Surrogate-model predictions

{"formula": "Hf0.5Zr0.5O2 in hafnia's polar orthorhombic form, with Hf and Zr in alternate (001) planes", "case": "Al on Hf's site next to Se on O's site", "xc": "ML-estimated HSE06", "energy gain upon Al_Hf(-1) + Se_O(+4) → Al_Hf–Se_O(+3) [eV]": 2.97}
{"formula": "monoclinic HfO2", "case": "one Na atom in place of a host Hf atom next to an interstitial Be atom", "xc": "surrogate HSE06", "binding energy of the complex formed via Na_Hf(-1) + Be_i(+2) → Na_Hf–Be_i(+1) [eV]": 1.17}
{"formula": "GaSb-I", "case": "nearest-neighbour pair of a vacancy on the Ga sublattice and one Mn atom in an interstitial position", "xc": "surrogate HSE06", "binding energy for v_Ga(-1) + Mn_i(+1) → v_Ga–Mn_i(0) [eV]": 1.56}
{"formula": "hafnon, HfSiO4", "case": "interstitial Be atom next to the Se-on-O substitution", "xc": "estimated HSE06", "charge-neutral pair binding energy [eV]": 0.64}
{"formula": "wurtzite GaN", "case": "complex of oxygen in place of one nitrogen atom and interstitial beryllium", "xc": "ML-predicted HSE06", "Fermi-level-dependent binding energy at the valence band's top [eV]": -1.23}
{"formula": "rock-salt MgO", "case": "Fe atom at an interstitial site beside P in place of one Mg atom", "xc": "ML-HSE06", "binding energy associated with P_Mg(-1) + Fe_i(0) → P_Mg–Fe_i(-1) [eV]": 2.2}
{"formula": "tetragonal SrTiO3", "case": "complex of S in place of one O atom and Sn in place of one Ti atom", "xc": "estimated HSE06", "neutral-state association energy [eV]": -0.08}
{"formula": "zinc-blende ZnS", "sg": "F-43m", "case": "Mo-on-Zn substitution in the first coordination shell of the Li interstitial", "xc": "ML-estimated HSE06", "binding energy at E_F = the conduction band's bottom [eV]": 0.64}
{"formula": "α-Al2O3", "sg": "R-3c", "case": "Mn in place of one Al atom paired with Zn on the Al site", "xc": "estimated HSE06", "binding energy (positive if they attract) (Mn_Al(+1) + Zn_Al(0) → Mn_Al–Zn_Al(+1)) [eV]": 0.84}
{"formula": "bulk 2H-MoS2", "case": "indium replacing a molybdenum atom next to selenium substituting for sulfur", "xc": "surrogate HSE06", "binding energy (positive if they attract) (Fermi level at the conduction band's bottom) [eV]": -0.04}
{"formula": "monoclinic ZrO2", "case": "Sc on the Zr site next to a V_Zr vacancy", "xc": "ML-HSE06", "binding energy evaluated at the conduction band's bottom [eV]": -0.57}
{"formula": "rutile SnO2", "case": "Ag_Sn-Si_Sn pair", "xc": "ML-predicted HSE06", "neutral-state association energy [eV]": 0.89}
{"formula": "diamond", "case": "O substituting for C as a nearest neighbour of one Pd atom in place of a host C atom", "xc": "estimated HSE06", "pair binding energy for a Fermi level at mid-gap [eV]": 4.65}
{"formula": "zircon, ZrSiO4", "case": "Al_Si-Hf_Zr complex", "xc": "ML-predicted HSE06", "fixed-charge binding energy (q = 0) [eV]": 0.08}
{"formula": "A-La2O3", "case": "Y on La's site next to interstitial Be", "xc": "surrogate HSE06", "binding energy (positive if they attract) (Y_La(0) + Be_i(+2) → Y_La–Be_i(+2)) [eV]": 0.3}
{"formula": "β-Ga2O3", "sg": "C2/m", "case": "Ag on Ga's site next to Si on Ga's site", "xc": "ML-HSE06", "binding energy of the +2 complex [eV]": 0.03}
{"formula": "α-quartz SiO2", "case": "Sr_Si-O_i complex", "xc": "ML-estimated HSE06", "pair binding energy (Sr_Si(-1) + O_i(0) → Sr_Si–O_i(-1)) [eV]": 2.24}
{"formula": "4H-SiC", "case": "Cl on C's site next to Y on Si's site", "xc": "ML-predicted HSE06", "equilibrium binding energy at the valence band's top [eV]": 1.44}
{"formula": "diamond cubic Si", "case": "complex of a Cl interstitial and a K atom at an interstitial site", "xc": "surrogate HSE06", "pair binding energy (Cl_i(0) + K_i(+1) → Cl_i–K_i(+1)) [eV]": 0.34}
{"formula": "α-quartz GeO2", "sg": "P3121", "case": "Mn_i defect directly beside a single Sn atom replacing Ge", "xc": "ML-HSE06", "pair binding energy (Sn_Ge(0) + Mn_i(0) → Sn_Ge–Mn_i(0)) [eV]": 0.44}
{"formula": "bixbyite Sc2O3", "case": "Hf at a site normally held by Sc as a nearest neighbour of N on the O sublattice", "xc": "surrogate HSE06", "binding energy, neutral complex from neutral partners [eV]": 3.7}
{"formula": "zinc-blende ZnSe", "case": "Ga on Se's site next to P on Se's site", "xc": "surrogate HSE06", "pair binding energy for a Fermi level at the valence band's top [eV]": 1.06}
{"formula": "InGaZnO4", "sg": "P2/m", "case": "nearest-neighbor pair of I substituting for O and Hf substituting for In, an ordered alloy", "xc": "ML-HSE06", "charge-neutral pair binding energy [eV]": -0.3}
{"formula": "rhombohedral LaAlO3", "case": "Cd_Al substitutional defect as a nearest neighbour of an interstitial Cr atom", "xc": "ML-estimated HSE06", "binding energy with pair and constituents neutral [eV]": 3.93}